Q: What does ML-DFT-r2SCAN give for the neutral copper vacancy (V$_{\mathrm{Cu}}$) in Ta$_8$TiCu$_9$Se$_4$S$_{16}$ [P-43m] (copper chemical potential at its upper limit)?
A: The formation energy E$_f$ is 0.22 eV.

Q: What does ML-DFT-r2SCAN give for the neutral oxygen vacancy (V$_{\mathrm{O}}$) in Sc$_3$AlIn$_4$Ga$_3$SbO$_8$ [R-3m] (oxygen chemical potential at its upper limit)?
A: The formation energy E$_f$ is 5.44 eV.

Q: What does ML-DFT-r2SCAN give for the neutral oxygen vacancy (V$_{\mathrm{O}}$) in LiNb(BO$_3$)$_2$ [R-3] (oxygen chemical potential at its upper limit)?
A: The formation energy E$_f$ is 6.16 eV.

Task: estimate the ML-DFT-r2SCAN result for the neutral oxygen vacancy (V$_{\mathrm{O}}$) in La$_2$GaIrO$_6$ [P2$_1$/c] (oxygen chemical potential at its upper limit).
Answer: formation energy E$_f$ 4.06 eV

Task: estimate the ML-DFT-r2SCAN result for the neutral aluminum vacancy (V$_{\mathrm{Al}}$) in NaNiAl$_2$ [Cmcm] (aluminum chemical potential at its upper limit).
Answer: formation energy E$_f$ 2.24 eV

Q: What does ML-DFT-r2SCAN give for a neutral B vacancy in FeCo4B3 [I4/mcm] (B-rich)?
A: The formation energy E$_f$ is 1.07 eV.

Q: What does ML-DFT-r2SCAN give for a neutral O vacancy in Ba6Ga7O16 [I-43d] (O-rich)?
A: The formation energy E$_f$ is 3.49 eV.

Task: estimate the ML-DFT-r2SCAN result for the neutral zinc vacancy (V$_{\mathrm{Zn}}$) in Ag$_2$Zn$_3$ [C2/m] (zinc chemical potential at its upper limit).
Answer: formation energy E$_f$ 0.41 eV

Task: estimate the ML-r2SCAN+rVV10 result for the neutral bromine vacancy (V$_{\mathrm{Br}}$) in TePb$_8$SBr$_{12}$ [P2$_1$] (bromine chemical potential at its upper limit).
Answer: formation energy E$_f$ 2.71 eV

Q: What does ML-DFT-r2SCAN give for the neutral silver vacancy (V$_{\mathrm{Ag}}$) in Ag$_2$CdSnSeS$_3$ [Cm] (silver chemical potential at its upper limit)?
A: The formation energy E$_f$ is 0.69 eV.

Task: estimate the ML-DFT-r2SCAN result for a neutral Ag vacancy in Zr5AgSn3 [P63/mcm] (Ag-rich).
Answer: formation energy E$_f$ 0.70 eV

Q: What does ML-DFT-r2SCAN give for a neutral Ba vacancy in BaCuGe4 [Cmcm] (Ba-rich)?
A: The formation energy E$_f$ is 3.05 eV.

Task: estimate the ML-DFT-r2SCAN result for the neutral silicon vacancy (V$_{\mathrm{Si}}$) in Ca$_3$Rh$_4$Si$_4$ [I-43m] (silicon chemical potential at its upper limit).
Answer: formation energy E$_f$ 3.12 eV

Task: estimate the ML-DFT-r2SCAN result for the neutral vanadium vacancy (Vac$_{\mathrm{V}}$) in V$_3$N$_5$ [Cmcm] (vanadium chemical potential at its upper limit).
Answer: formation energy E$_f$ 5.76 eV

Q: What does ML-DFT-r2SCAN give for a neutral Sn vacancy in La5SnGe [P4/mmm] (Sn-rich)?
A: The formation energy E$_f$ is 3.48 eV.

Q: What does ML-DFT-r2SCAN give for a neutral H vacancy in NaSbO3·H2O [C2/m] (H-rich)?
A: The formation energy E$_f$ is 3.34 eV.

Q: What does ML-DFT-r2SCAN give for the neutral oxygen vacancy (V$_{\mathrm{O}}$) in ZnCu$_2$O$_4$ [Fd-3m] (oxygen chemical potential at its upper limit)?
A: The formation energy E$_f$ is 1.90 eV.

Task: estimate the ML-DFT-r2SCAN result for the neutral oxygen vacancy (V$_{\mathrm{O}}$) in Al$_2$Te$_2$O$_9$ [R-3c] (oxygen chemical potential at its upper limit).
Answer: formation energy E$_f$ 2.55 eV

Task: estimate the ML-DFT-r2SCAN result for the neutral selenium vacancy (Vac$_{\mathrm{Se}}$) in Nb$_4$VSe$_8$ [P6$_3$/mmc] (selenium chemical potential at its upper limit).
Answer: formation energy E$_f$ 3.52 eV

Q: What does ML-DFT-r2SCAN give for the neutral niobium vacancy (V$_{\mathrm{Nb}}$) in Nb$_2$CoSi$_2$ [Immm] (niobium chemical potential at its upper limit)?
A: The formation energy E$_f$ is 3.32 eV.

Q: What does ML-DFT-r2SCAN give for the neutral tantalum vacancy (V$_{\mathrm{Ta}}$) in TaNbB [Cmcm] (tantalum chemical potential at its upper limit)?
A: The formation energy E$_f$ is 4.15 eV.

Q: What does ML-DFT-r2SCAN give for a neutral Pt vacancy in Pt4GaHf3 [Pmmm] (Pt-rich)?
A: The formation energy E$_f$ is 2.23 eV.

Q: What does ML-DFT-r2SCAN give for the neutral aluminum vacancy (V$_{\mathrm{Al}}$) in HgAl$_2$SiSb$_4$ [I-4] (aluminum chemical potential at its upper limit)?
A: The formation energy E$_f$ is 2.27 eV.

Q: What does ML-DFT-r2SCAN give for a neutral Te vacancy in PrAuTe2 [Pbcm] (Te-rich)?
A: The formation energy E$_f$ is 1.92 eV.

Q: What does ML-DFT-r2SCAN give for a neutral Ta vacancy in CsNaGdTaO5 [P4/nmm] (Ta-rich)?
A: The formation energy E$_f$ is 14.80 eV.

Task: estimate the ML-DFT-r2SCAN result for a neutral Hf vacancy in Ba2BiHfO6 [I4/m] (Hf-rich).
Answer: formation energy E$_f$ 11.40 eV

Q: What does ML-r2SCAN+rVV10 give for the neutral selenium vacancy (V$_{\mathrm{Se}}$) in ordered Sr$_{0.5}$Ca$_{0.5}$Se [P4/nmm] (selenium chemical potential at its upper limit)?
A: The formation energy E$_f$ is 5.09 eV.

Task: estimate the ML-r2SCAN+rVV10 result for a neutral Zn vacancy in ZnGeTe [P3m1] (Zn-rich).
Answer: formation energy E$_f$ 0.64 eV

Q: What does ML-DFT-r2SCAN give for a neutral Ta vacancy in Ca2Ta12NbN12 [I4/m] (Ta-rich)?
A: The formation energy E$_f$ is 1.77 eV.

Q: What does ML-r2SCAN+rVV10 give for a neutral Se vacancy in BSe [Cmc21] (Se-rich)?
A: The formation energy E$_f$ is 3.69 eV.

Task: estimate the ML-DFT-r2SCAN result for the neutral nitrogen vacancy (V$_{\mathrm{N}}$) in K$_3$Ba$_3$Nb$_3$PN$_7$ [P-1] (nitrogen chemical potential at its upper limit).
Answer: formation energy E$_f$ 3.42 eV

Q: What does ML-r2SCAN+rVV10 give for a neutral La vacancy in CaLa2Te3 [P-3m1] (La-rich)?
A: The formation energy E$_f$ is 2.05 eV.